Values estimated by a neural network for possibly hypothetical materials (not calculations):

TiBe12FeB3P4 (P4/mmm); ML-r2SCAN; characteristic Debye temperature Θ 909 K
Pt3HgCd2 (P4/nmm); ML-r2SCAN; characteristic Debye temperature Θ 209 K